Machine-learning estimates for known or invented materials (not first-principles results):

When monoclinic CsMgScSe₂S (No. 11) is calculated with ML-r²SCAN+rVV10, the shear modulus G is 18.7 GPa.
When a (101)-oriented surface of tetragonal sodium aluminum hydride (No. 88) (from the bulk band edges) is calculated with ML-r²SCAN, the IP is 6.64 eV.
When melt-quenched amorphous Zr₀.₈₂Ti₀.₁₈O₂ is calculated with ML-r²SCAN (remark: a learned potential made the glass), the ε(0) is 24.8.
When GaSb/ZnSe0.4375Te0.5625 on InP(001) is calculated with ML-HSE06 with spin–orbit coupling (remark: this method failed a lab check), the band offset CBM(second layer) − CBM(first layer) is 0.05 eV.
When orthorhombic Sr₂PtSn₆ (No. 38) is calculated with ML-r²SCAN, the bulk modulus B is 48.6 GPa.
When BaMo2O2(Se2O7)2 (P21/c) is calculated with ML-HSE, the optical dielectric constant is 3.45.
We ran ML-r²SCAN with HSE06 band edges on Ni3B on Si(001), with segregated W (remark: this method failed a lab check) and found that its Φ_Bn is 0.56 eV.
We ran ML-r²SCAN+U on tetragonal La₂CoO₄ (No. 139) and found that its ΔH_f is -3.01 eV/atom.
We ran ML-r²SCAN+rVV10 with HSE06 band edges on hexagonal AlN(101̄0) grown on cubic Ca₃SnO(100) and found that its band offset VBM(film) − VBM(substrate) is -4.11 eV.
We ran ML-r²SCAN on a (011)-oriented surface of orthorhombic Hf₆InCo₃C₃N₂ (No. 49) and found that its vacuum work function is 3.68 eV.
We ran ML-r²SCAN on Na2Ta2(P2O7)3 (P63/m) and found that its hole effective mass is 8.6 m_e.
When a (101)-oriented surface of PbFCl-type NdSF (from the bulk band edges) is calculated with ML-r²SCAN (remark: 4f levels left out), the IP is 6.29 eV.
When melt-quenched amorphous Ge₀.₄₉As₀.₂₉Se₀.₂₂ is calculated with ML-r²SCAN+rVV10 (remark: a learned potential made the glass), the formation energy E_f is 0.02 eV/atom.
We ran ML-r²SCAN on melt-quenched amorphous SiScAlOxNy (Si:Sc:Al = 83:9:8, O:N = 88:12) (remark: a learned potential made the glass) and found that its energy of formation is -2.72 eV/atom.
When monolayer MoSSe (S side down) in contact with Rh(110) is calculated with ML-r²SCAN+rVV10 with HSE06 band edges (remark: this method failed a lab check), the Φ_Bn is 0.71 eV.
When a (001)-oriented surface of monoclinic AgSe (No. 12) is calculated with ML-RPBE, the CO adsorption energy (RPBE) is -0.04 eV.
When a (010)-oriented surface of monoclinic NbSb₂PS₂O₂F₁₂ (No. 7) is calculated with ML-r²SCAN+rVV10, the IP is 8.29 eV.
When the InₓAl₁₋ₓP (x = 0.8125)/GaAs heterojunction, (110) orientation, at the in-plane lattice constant of GaAs is calculated with ML-HSE06 with spin–orbit coupling (remark: this method failed a lab check), the band offset VBM(first layer) − VBM(second layer) is -0.40 eV.
We ran ML-HSE06 with spin–orbit coupling on the CdS/InAs₁₋ₓPₓ (x = 0.5625) heterojunction, (001) orientation, at the in-plane lattice constant of GaSb (remark: this method failed a lab check) and found that its band offset CBM(second layer) − CBM(first layer) is -0.14 eV.
When monoclinic Bi₆PtPb₂O₁₂ (No. 12) is calculated with ML-r²SCAN+rVV10, the shear modulus G is 21.1 GPa.
When the Ir–V antisite pair in cubic V₃Ir (No. 223) (charge: 0) is calculated with ML-r²SCAN, the site-exchange energy for two neighboring atoms is 1.64 eV.
When a neutral vacancy on the oxygen sublattice in orthorhombic Ba₃ZnO₄ (No. 26) (in the oxygen-rich limit) is calculated with ML-r²SCAN, the energy of formation is 4.56 eV.
When amorphous Ni79Mo12Si9 is calculated with ML-r²SCAN (remark: a learned potential made the glass; the modulus is about 15% above a fully relaxed glass's), the modulus of elasticity in tension is 137 GPa.
We ran ML-r²SCAN, from the Fermi surface on orthorhombic Zr₃ZnO (No. 63) and found that its mean plasma energy ħω_p is 3.47 eV.
When a (010)-oriented surface of orthorhombic Cu₂CdMoS₄ (No. 31) is calculated with an ML model of the study of adsorption in HSE06+D4 (starting from r²SCAN's structures), the energy change on hydrogen adsorption using the HSE06 hybrid functional with Grimme's D4 dispersion is 0.52 eV.
When melt-quenched amorphous Si₀.₂₈Te₀.₃₆Se₀.₂₈S₀.₀₈ is calculated with an ML model of a learned potential, the mass density is 3.65 g/cc.
When amorphous SiO2/HfO2 with an oxide layer of As, at 10.9×10¹⁴ cations/cm² is calculated with ML-r²SCAN (remark: a learned potential made the glass; this method failed a lab check; the HfO2 is largely crystalline), the Vth change is -0.442 V.
We ran ML-r²SCAN+rVV10 on orthorhombic MgIn₂Sb₂Te (No. 36) and found that its electron effective mass is 0.084 m_e.
We ran ML-r²SCAN on a (110)-oriented surface of orthorhombic Nb₂WRh (No. 65) and found that its vacuum work function is 4.14 eV.
When Ca4SbAsO (I4mm) is calculated with ML-r²SCAN and HSE06, the ε_s is 18.1.
When a neutral vacancy on the nitrogen sublattice in cubic Mn₃VN (No. 221) (in the nitrogen-rich limit) is calculated with ML-r²SCAN+rVV10, the energy of formation is 2.32 eV.
We ran ML-r²SCAN+rVV10 on melt-quenched amorphous SiLaOxNy (Si:La = 89:11, O:N = 58:42) (remark: a learned potential made the glass) and found that its formation energy E_f is -2.18 eV/atom.